amorphous ZrAlON (29.3 at.% Zr, 9.8 at.% Al, 36.6 at.% O and 24.4 at.% N); ML-r2SCAN with HSE06's shift (remark: a learned potential made the glass; this method failed a lab check); predicted Tauc gap: 3.33 eV
amorphous Te-Y-Sb-As (28 at.% Y, 25 at.% Sb and 13 at.% As, balance Te); ML-r2SCAN with HSE06's shift (remark: a learned potential made the glass; this method failed a lab check); predicted Tauc gap: 1.19 eV
amorphous Co63Nb17Lu11Al9 oxide; ML-r2SCAN with HSE06's shift (remark: a learned potential made the glass; this method failed a lab check); predicted Tauc gap: 4.00 eV
amorphous Ge38Fe28Sn28Zr6 oxide; ML-r2SCAN with HSE06's shift (remark: a learned potential made the glass; this method failed a lab check); predicted Tauc gap: 3.58 eV
amorphous Sn46Si26In15W13 oxide; ML-r2SCAN with HSE06's shift (remark: a learned potential made the glass; this method failed a lab check); predicted Tauc gap: 3.60 eV
amorphous Ge-Te-Se (32 at.% Te and 21 at.% Se, balance Ge); ML-r2SCAN with HSE06's shift (remark: a learned potential made the glass; this method failed a lab check); predicted Tauc gap: 0.51 eV
amorphous Hf89Si11 oxynitride with 64% N; ML-r2SCAN with HSE06's shift (remark: a learned potential made the glass; this method failed a lab check); predicted Tauc gap: 3.13 eV
amorphous Hf60Si40 oxynitride with 48% N; ML-r2SCAN with HSE06's shift (remark: a learned potential made the glass; this method failed a lab check); predicted Tauc gap: 3.74 eV
amorphous SiTaON (30.9 at.% Si, 8.2 at.% Ta, 18.3 at.% O and 42.6 at.% N); ML-r2SCAN with HSE06's shift (remark: a learned potential made the glass; this method failed a lab check); predicted Tauc gap: 3.53 eV
amorphous tin magnesium zirconium oxide (Sn0.71Mg0.21Zr0.08O1.79); ML-r2SCAN with HSE06's shift (remark: a learned potential made the glass; this method failed a lab check); predicted Tauc gap: 2.82 eV
amorphous La-Zr-O (cation ratio La:Zr = 80:20); ML-r2SCAN with HSE06's shift (remark: a learned potential made the glass; this method failed a lab check); predicted Tauc gap: 5.04 eV
amorphous (Zr0.5Si0.21Hf0.16Ti0.13)O2; ML-r2SCAN with HSE06's shift (remark: a learned potential made the glass; this method failed a lab check); predicted Tauc gap: 4.54 eV
amorphous Si-P-O (cation ratio Si:P = 79:21); ML-r2SCAN with HSE06's shift (remark: a learned potential made the glass; this method failed a lab check); predicted Tauc gap: 7.85 eV
amorphous Y$_2$O$_3$-Sc$_2$O$_3$-SnO$_2$-In$_2$O$_3$ (23 mol% SnO$_2$, 17.7 mol% Sc$_2$O$_3$ and 8 mol% In$_2$O$_3$, balance Y$_2$O$_3$); ML-r2SCAN with HSE06's shift (remark: a learned potential made the glass; this method failed a lab check); predicted Tauc gap: 4.46 eV
amorphous Si22Te16Se62; ML-r2SCAN with HSE06's shift (remark: a learned potential made the glass; this method failed a lab check); predicted Tauc gap: 1.44 eV
amorphous Se-Ge-Te (44 at.% Ge and 11 at.% Te, balance Se); ML-r2SCAN with HSE06's shift (remark: a learned potential made the glass; this method failed a lab check); predicted Tauc gap: 0.89 eV
amorphous Sb9Ge11Se71Te9; ML-r2SCAN with HSE06's shift (remark: a learned potential made the glass; this method failed a lab check); predicted Tauc gap: 1.31 eV
amorphous Si68K26Zr6 oxide; ML-r2SCAN with HSE06's shift (remark: a learned potential made the glass; this method failed a lab check); predicted Tauc gap: 5.93 eV
amorphous yttrium tantalum oxide (Y0.66Ta0.34O1.84); ML-r2SCAN with HSE06's shift (remark: a learned potential made the glass; this method failed a lab check); predicted Tauc gap: 5.08 eV
amorphous (Si0.46Zr0.34Ti0.2)O2; ML-r2SCAN with HSE06's shift (remark: a learned potential made the glass; this method failed a lab check); predicted Tauc gap: 4.57 eV
amorphous silicon phosphorus strontium oxide (Si0.56P0.31Sr0.13O2.025); ML-r2SCAN with HSE06's shift (remark: a learned potential made the glass; this method failed a lab check); predicted Tauc gap: 7.27 eV
amorphous SiAlYON (24.8 at.% Si, 13.2 at.% Al, 3.3 at.% Y, 27 at.% O and 31.7 at.% N); ML-r2SCAN with HSE06's shift (remark: a learned potential made the glass; this method failed a lab check); predicted Tauc gap: 4.80 eV
amorphous SiAlON (30.5 at.% Si, 4.2 at.% Al, 61.4 at.% O and 3.9 at.% N); ML-r2SCAN with HSE06's shift (remark: a learned potential made the glass; this method failed a lab check); predicted Tauc gap: 6.76 eV
amorphous Al-Zr-O (cation ratio Al:Zr = 91:9); ML-r2SCAN with HSE06's shift (remark: a learned potential made the glass; this method failed a lab check); predicted Tauc gap: 5.67 eV